# Surrogate-model predictions for known or invented materials (not simulated directly)

With ML-HSE06 + spin-orbit coupling, we obtain for InGaAs (In content 50%)/In₀.₀₆₂₅Al₀.₆₂₅Ga₀.₃₁₂₅As on a (001) InP substrate (remark: this method failed a lab check) a conduction band discontinuity ΔE_c (positive if higher in In₀.₀₆₂₅Al₀.₆₂₅Ga₀.₃₁₂₅As) of 0.7 eV.

Calculations on In₀.₈₇₅Ga₀.₁₂₅As₀.₈₇₅Sb₀.₁₂₅/AlGaAs (Al content 37.5%) on a (001) InAs substrate with ML-HSE06 + spin-orbit coupling (remark: this method failed a lab check) yield a conduction band discontinuity ΔE_c (positive if higher in Al₀.₃₇₅Ga₀.₆₂₅As) of 0.5 eV.

Calculations on InGaSb (In content 68.75%)/InAlAs (In content 37.5%) on a (001) InAs substrate with ML-HSE06 + spin-orbit coupling (remark: this method failed a lab check) yield a conduction band discontinuity ΔE_c (positive if higher in In₀.₃₇₅Al₀.₆₂₅As) of 0.0 eV.

With ML-HSE06 + spin-orbit coupling, we obtain for GaAsSb (Sb content 81.25%)/AlAsSb (Sb content 75%) on a (110) InSb substrate (remark: this method failed a lab check) a conduction band discontinuity ΔE_c (positive if higher in AlAs₀.₂₅Sb₀.₇₅) of 0.8 eV.

Calculations on In₀.₃₁₂₅Ga₀.₆₈₇₅As₀.₇₅Sb₀.₂₅/In₀.₁₂₅Ga₀.₈₇₅As₀.₆₈₇₅Sb₀.₃₁₂₅ on a (001) GaAs substrate with ML-HSE06 + spin-orbit coupling (remark: this method failed a lab check) yield a conduction band discontinuity ΔE_c (positive if higher in In₀.₁₂₅Ga₀.₈₇₅As₀.₆₈₇₅Sb₀.₃₁₂₅) of 0.2 eV.

With ML-HSE06 + spin-orbit coupling, we obtain for In₀.₈₁₂₅Ga₀.₁₈₇₅As₀.₆₂₅Sb₀.₃₇₅/GaSb on a (001) InAs substrate (remark: this method failed a lab check) a conduction band discontinuity ΔE_c (positive if higher in GaSb) of 0.7 eV.

Calculations on InAsP (P content 37.5%)/AlSb on a (001) InP substrate with ML-HSE06 + spin-orbit coupling (remark: this method failed a lab check) yield a conduction band discontinuity ΔE_c (positive if higher in AlSb) of 0.9 eV.

With ML-HSE06 + spin-orbit coupling, we obtain for In₀.₄₃₇₅Al₀.₅₆₂₅As₀.₅P₀.₅/InAlAs (In content 31.25%) on a (110) InP substrate (remark: this method failed a lab check) a conduction band discontinuity ΔE_c (positive if higher in In₀.₃₁₂₅Al₀.₆₈₇₅As) of 0.1 eV.

With ML-HSE06 + spin-orbit coupling, we obtain for GaSb/In₀.₃₇₅Al₀.₁₈₇₅Ga₀.₄₃₇₅As on a (110) GaSb substrate (remark: this method failed a lab check) a conduction band discontinuity ΔE_c (positive if higher in In₀.₃₇₅Al₀.₁₈₇₅Ga₀.₄₃₇₅As) of -0.8 eV.

With ML-HSE06 + spin-orbit coupling, we obtain for SiGe (Ge content 71.875%)/SiGe (Ge content 12.5%) on a (001) Si₀.₂₅Ge₀.₇₅ substrate (remark: this method failed a lab check) a conduction band discontinuity ΔE_c (positive if higher in Si₀.₈₇₅Ge₀.₁₂₅) of -0.6 eV.

With ML-HSE06 + spin-orbit coupling, we obtain for In₀.₃₁₂₅Ga₀.₆₈₇₅As₀.₃₁₂₅Sb₀.₆₈₇₅/In₀.₀₆₂₅Al₀.₄₃₇₅Ga₀.₅As₀.₃₇₅Sb₀.₆₂₅ on a (001) GaSb substrate (remark: this method failed a lab check) a conduction band discontinuity ΔE_c (positive if higher in In₀.₀₆₂₅Al₀.₄₃₇₅Ga₀.₅As₀.₃₇₅Sb₀.₆₂₅) of 0.4 eV.

With ML-HSE06 + spin-orbit coupling, we obtain for CdS/InP0.6875Sb0.3125 on AlAs0.25Sb0.75(001) (remark: this method failed a lab check) a conduction band discontinuity ΔE_c (positive if higher in InP₀.₆₈₇₅Sb₀.₃₁₂₅) of 0.1 eV.

Calculations on In₀.₃₇₅Al₀.₂₅Ga₀.₃₇₅Sb/GaSb on a (110) GaSb substrate with ML-HSE06 + spin-orbit coupling (remark: this method failed a lab check) yield a conduction band discontinuity ΔE_c (positive if higher in GaSb) of -0.2 eV.

Calculations on InAs0.0625P0.9375/CdS0.75Se0.25 on In0.8125Al0.1875P(001) with ML-HSE06 + spin-orbit coupling (remark: this method failed a lab check) yield a conduction band discontinuity ΔE_c (positive if higher in CdS₀.₇₅Se₀.₂₅) of -0.3 eV.

With ML-HSE06 + spin-orbit coupling, we obtain for MgS0.1875Se0.8125/In0.125Al0.875As0.6875Sb0.3125 on InP(001) (remark: this method failed a lab check) a conduction band discontinuity ΔE_c (positive if higher in In₀.₁₂₅Al₀.₈₇₅As₀.₆₈₇₅Sb₀.₃₁₂₅) of 0.1 eV.

Calculations on CdSSe (Se content 56.25%)/InAs₀.₅P₀.₂₅Sb₀.₂₅ on a (001) InP substrate with ML-HSE06 + spin-orbit coupling (remark: this method failed a lab check) yield a conduction band discontinuity ΔE_c (positive if higher in InAs₀.₅P₀.₂₅Sb₀.₂₅) of 0.0 eV.

With ML-HSE06 + spin-orbit coupling, we obtain for Hg₀.₃₁₂₅Zn₀.₄₃₇₅Cd₀.₂₅Se₀.₆₂₅Te₀.₃₇₅/HgCdSe (Hg content 31.25%) on a (110) AlSb substrate (remark: this method failed a lab check) a conduction band discontinuity ΔE_c (positive if higher in Hg₀.₃₁₂₅Cd₀.₆₈₇₅Se) of -0.3 eV.

Calculations on CdTe/CdMgTe (Cd content 31.25%) on a (110) CdTe substrate with ML-HSE06 + spin-orbit coupling (remark: this method failed a lab check) yield a conduction band discontinuity ΔE_c (positive if higher in Cd₀.₃₁₂₅Mg₀.₆₈₇₅Te) of 0.6 eV.

Calculations on InAsP (P content 87.5%)/GaAsSb (Sb content 50%) on a (001) InP substrate with ML-HSE06 + spin-orbit coupling (remark: this method failed a lab check) yield a conduction band discontinuity ΔE_c (positive if higher in GaAs₀.₅Sb₀.₅) of 0.2 eV.

Calculations on HgCdTe (Hg content 12.5%)/HgMgTe (Hg content 68.75%) on a (001) GaSb substrate with ML-HSE06 + spin-orbit coupling (remark: this method failed a lab check) yield a conduction band discontinuity ΔE_c (positive if higher in Hg₀.₆₈₇₅Mg₀.₃₁₂₅Te) of -0.4 eV.

With ML-HSE06 + spin-orbit coupling, we obtain for InGaAs (In content 75%)/Cd₀.₅₆₂₅Mg₀.₄₃₇₅S₀.₆₈₇₅Te₀.₃₁₂₅ on a (001) Al₀.₆₂₅Ga₀.₃₇₅As substrate (remark: this method failed a lab check) a conduction band discontinuity ΔE_c (positive if higher in Cd₀.₅₆₂₅Mg₀.₄₃₇₅S₀.₆₈₇₅Te₀.₃₁₂₅) of 0.5 eV.

Calculations on In₀.₅Al₀.₅As₀.₇₅P₀.₂₅/CdMgSe (Cd content 62.5%) on a (001) Zn₀.₀₆₂₅Cd₀.₉₃₇₅Se substrate with ML-HSE06 + spin-orbit coupling (remark: this method failed a lab check) yield a conduction band discontinuity ΔE_c (positive if higher in Cd₀.₆₂₅Mg₀.₃₇₅Se) of -0.2 eV.

Calculations on InGaAs (In content 12.5%)/AlGaAs (Al content 93.75%) on a (001) GaAs substrate with ML-HSE06 + spin-orbit coupling (remark: this method failed a lab check) yield a conduction band discontinuity ΔE_c (positive if higher in Al₀.₉₃₇₅Ga₀.₀₆₂₅As) of 0.3 eV.

Calculations on AlGaP (Al content 6.25%)/InP on a (001) GaAs substrate with ML-HSE06 + spin-orbit coupling (remark: this method failed a lab check) yield a conduction band discontinuity ΔE_c (positive if higher in InP) of -0.2 eV.